Machine-learning estimates, not calculations

ZnO, Re_Zn + V_Zn complex carrying total charge +1, wurtzite / ML-estimated r2SCAN / kinetic barrier to long-range diffusion 1.95 eV
alpha-quartz SiO2, Mg_Si-Na_i complex / ML-estimated HSE06 / neutral binding energy 6.93 eV
monoclinic HfO2, one Fe atom in an interstitial position adjacent to a single Ta atom replacing Hf / surrogate HSE06 (remark: shallow levels aren't counted) / -2/-3 ionization level above the VBM 5.68 eV
diamond cubic elemental silicon, interstitial vanadium atom paired with an interstitial H atom / estimated HSE06 (remark: shallow levels aren't counted) / trap level E_t − E_v (+/0) 0.65 eV